Machine-learning estimates

When the Al(Hg) alloy at 550 K is calculated with ML-r2SCAN, the grain boundary segregation free energy is -0.4 eV.

When the Cu(Mg) alloy at 700 K is calculated with ML-r2SCAN, the grain boundary segregation free energy is -0.5 eV.

We ran ML-r2SCAN on Ru in Al at 900 K and found that its grain boundary segregation free energy is -0.5 eV.

When H in Ti at 500 K is calculated with ML-r2SCAN, the grain boundary segregation free energy is 0.0 eV.

We ran ML-r2SCAN on the Ru(Sn) alloy at 400 K and found that its grain boundary segregation free energy is -0.7 eV.

We ran ML-r2SCAN on the Ag(Pb) alloy at 600 K and found that its grain boundary segregation free energy is -0.3 eV.

We ran ML-r2SCAN on the Au(Ba) alloy at 600 K and found that its grain boundary segregation free energy is -1.6 eV.

When the Al(Tc) alloy at 750 K is calculated with ML-r2SCAN, the grain boundary segregation free energy is -0.3 eV.

We ran ML-r2SCAN on the Cu(Ca) alloy at 650 K and found that its grain boundary segregation free energy is -1.4 eV.

We ran ML-r2SCAN on the Pt(Sr) alloy at 800 K and found that its grain boundary segregation free energy is -1.5 eV.

We ran ML-r2SCAN on the Al(Nb) alloy at 400 K and found that its grain boundary segregation free energy is -0.4 eV.

We ran ML-r2SCAN on Sr in Ni at 650 K and found that its grain boundary segregation free energy is -2.2 eV.

When the Ni(Ge) alloy at 450 K is calculated with ML-r2SCAN, the grain boundary segregation free energy is -0.4 eV.

When the Ag(Fe) alloy at 400 K is calculated with ML-r2SCAN, the grain boundary segregation free energy is -0.1 eV.

We ran ML-r2SCAN on the Al(In) alloy at 500 K and found that its grain boundary segregation free energy is -0.5 eV.

When the Al(Tl) alloy at 850 K is calculated with ML-r2SCAN, the grain boundary segregation free energy is -0.7 eV.

When Zr in Ni at 750 K is calculated with ML-r2SCAN, the grain boundary segregation free energy is -1.1 eV.

We ran ML-r2SCAN on Au in Al at 800 K and found that its grain boundary segregation free energy is -0.4 eV.

We ran ML-r2SCAN on Se in Al at 750 K and found that its grain boundary segregation free energy is -0.9 eV.

When In in Ta at 500 K is calculated with ML-r2SCAN, the grain boundary segregation free energy is -0.4 eV.

We ran ML-r2SCAN on the Au(Hf) alloy at 400 K and found that its grain boundary segregation free energy is -0.2 eV.

When the Cu(P) alloy at 750 K is calculated with ML-r2SCAN, the grain boundary segregation free energy is -0.8 eV.

When H in Pd at 400 K is calculated with ML-r2SCAN, the grain boundary segregation free energy is -0.2 eV.

We ran ML-r2SCAN on the Ag(O) alloy at 600 K and found that its grain boundary segregation free energy is -0.4 eV.

We ran ML-r2SCAN on Cd in Co at 400 K and found that its grain boundary segregation free energy is -0.7 eV.

When the Pt(F) alloy at 550 K is calculated with ML-r2SCAN, the grain boundary segregation free energy is -0.6 eV.

When the Ti(Tl) alloy at 900 K is calculated with ML-r2SCAN, the grain boundary segregation free energy is -0.3 eV.

When the Ag(Zn) alloy at 450 K is calculated with ML-r2SCAN, the grain boundary segregation free energy is -0.1 eV.

We ran ML-r2SCAN on Mg in Ir at 450 K and found that its grain boundary segregation free energy is -0.5 eV.

We ran ML-r2SCAN on the Cu(Li) alloy at 450 K and found that its grain boundary segregation free energy is -0.3 eV.

When the Ni(Cd) alloy at 700 K is calculated with ML-r2SCAN, the grain boundary segregation free energy is -0.7 eV.

When the Co(Pd) alloy at 600 K is calculated with ML-r2SCAN, the grain boundary segregation free energy is -0.3 eV.